Neither calculated nor measured, every value below is a machine-learned model's estimate of what the named method would find. Some random noise has been added.

Evaluating the binding energy (neutral pair relative to its separate neutral parts, positive if bound) for Al on the Cu sublattice immediately neighbouring a vacancy on the Cu sublattice in Cu2O (Pn-3m) with estimated HSE06 gives 2.1 eV.
Based on estimated HSE06, the pair dissociation energy (energy needed to split the neutral pair into isolated neutral defects) for Fe at an interstitial site as a nearest neighbour of interstitial Pt in SiGe, ordered as zinc blende (the real alloy is random) is estimated at about 1.1 eV.
The binding energy (energy released when two neutral defects form a neutral pair) obtained with estimated HSE06 for a defect pair in monolayer WSe2 with an extra Li atom on the monolayer next to a single Ni atom replacing W is about 1.9 eV.
With exchange and correlation described by estimated r2SCAN, the segregation energy (negative when the best interface site is more stable than a site inside the semiconductor) for the In-on-Si substitution at the interface of CuSe2 on Si(001) (remark: an idealized interface) is -1.7 eV.
Estimated dopant segregation energy (best interface site relative to the semiconductor interior, negative if the interface is preferred) for an extra Cu atom between lattice sites at the buried interface of Ir-covered SiGe(110) (remark: an idealized interface) (estimated r2SCAN): -2.5 eV.
System: an interstitial Cr atom with Li substituting for Al as its nearest neighbour in AlAs; functional: estimated HSE06; pair dissociation energy (energy needed to split the neutral pair into isolated neutral defects): 2.50 eV.
This section concerns an extra Mo atom between lattice sites in the first coordination shell of Br at a site normally held by S in WS2 (P63/mmc), whose neutral complex binding energy in estimated HSE06 is 0.0 eV.
Note that the estimated HSE06 neutral-pair binding energy (positive when the pair is more stable than its separate neutral parts) for the first-neighbour pair formed by one Al atom in an interstitial position and interstitial Ag in zinc-blende ZnSe is about 0.3 eV.
Density functional theory with estimated HSE06 puts the interstitial binding energy (relative to the existing neutral cluster and a distant neutral interstitial, positive if bound) for the defect in Si (Fd-3m) made by adding an extra Na atom between lattice sites to a complex of one vacancy and four S on adjoining lattice sites at 2.45 eV.
The estimated r2SCAN number for the relaxed film-substrate work of separation of an overlayer of Sn(100) on HfN(001) (rock salt structure) with Si impurities at 2.7e14 cm⁻² at the buried interface (remark: not checked against measurements) is 0.67 J/m2.
For Bi occupying one Si site in the interfacial region of Pt2Si/SiGe(001) (remark: an idealized interface), we find the estimated r2SCAN interfacial segregation energy to be -0.10 eV.
The estimated HSE06 prediction for the pair binding energy of the first-neighbour pair formed by one N atom in place of a host S atom and one Ti atom adsorbed on the sheet in monolayer MoS2 (remark: all defects neutral) is about 3.6 eV.
Density functional theory with estimated HSE06 puts the attachment energy (one extra neutral interstitial joining a neutral cluster, positive if bound) for an extra H atom between lattice sites bound to the Se2V complex in silicon at 2.1 eV.
For the separation energy per unit area (after relaxation, impurity kept on the side that minimizes the energy) for In(101) on Mn5Si3-type Ti5Si3(10-10) with 4.4e14 C atoms per square centimetre between them (remark: this method has passed no lab check, and failed one on pairs that react), the estimated r2SCAN+rVV10 value is 1.2 J/m².
Result for Rh(001) deposited over a sheet density of 5.5e14 Si atoms per cm² on fluorite-type ThO2(111) (remark: this method failed a lab check: a work of adhesion's change between two substrates), estimated r2SCAN+rVV10 level, film-substrate work of separation (including relaxation, with the impurity remaining on the surface where it is more stable): 1.57 J/m².
Evaluating the pair binding energy for Cd substituting for Ge and the Ca_Si substitutional defect on neighbouring sites in SiGe, ordered as zinc blende (the real alloy is random) (remark: all defects neutral) with estimated HSE06 gives 1.6 eV.
The estimated r2SCAN best-site segregation energy (interface minus semiconductor interior) for B at a site normally held by Si at an interface site in the FeB4/SiGe(001) stack (remark: an idealized interface) is -0.8 eV.
